Estimates for ideal, clean interfaces

Fm-3m Pt(100) on I4/mcm KN3(001) was studied in ML-estimated r²SCAN+rVV10 (remark: this method failed a lab check: work of separation), where its work of interfacial separation equals 1.09 J m⁻².

Within ML-estimated r²SCAN+rVV10, Ag$_{2}$ZnSnS$_{4}$(001) (I-42m) on a RuS$_{2}$(100) (Pa-3) substrate is found to have a work of interfacial separation of 0.82 J m⁻².